| Compound | Method | Conduction offset (film less substrate) [eV] |
|---|---|---|
| C2/c LaNbO4(22-1) on Fm-3m Rb2TeCl6(111) | ML-r2SCAN+rVV10 with HSE06 band edges | 1.80 |
| monoclinic Bi₂O₃(010)/cubic Ge(110) heterojunction, fit 2 | ML-r2SCAN+rVV10 with HSE06 band edges | 0.34 |
| rhombohedral Ba₂BiSbO₆(10-11)/chalcopyrite CaGeN₂(110) heterojunction | ML-r2SCAN+rVV10 with HSE06 band edges | -1.49 |
| cubic GaP(110)/monoclinic HfZrO₄(10-2) [ferroelectric hafnia (210)] heterojunction, fit 2 | ML-r2SCAN+rVV10 with HSE06 band edges | -0.53 |
| R-3m Ba3Nb2O8(01-15) on Fm-3m BaF2(110), fit 2 | ML-r2SCAN+rVV10 with HSE06 band edges | -0.61 |
| cubic GeTe(110)/trigonal Te(10-10) heterojunction, fit 2 | ML-r2SCAN+rVV10 with HSE06 band edges | 0.17 |
| P41212 TeO2(101) on Fm-3m NaBr(100) | ML-r2SCAN+rVV10 with HSE06 band edges | -1.73 |
| rhombohedral MoS₂(0001)/zircon-type HfSiO₄(101) heterojunction | ML-r2SCAN+rVV10 with HSE06 band edges | -4.77 |
| antifluorite Be₂C(111)/cubic SrCl₂(111) heterojunction | ML-r2SCAN+rVV10 with HSE06 band edges | -0.06 |
| P21 HfZrO4(10-2) [ferroelectric hafnia (210)] on C2/c Ta2O5(100) | ML-r2SCAN+rVV10 with HSE06 band edges | 1.26 |
| cubic CsBr(110)/cubic CoAl₂O₄(100) heterojunction | ML-r2SCAN+rVV10 with HSE06 band edges | 0.11 |
| orthorhombic PbBr₂(100)/cubic InAs(110) heterojunction, fit 3 | ML-r2SCAN+rVV10 with HSE06 band edges | 1.22 |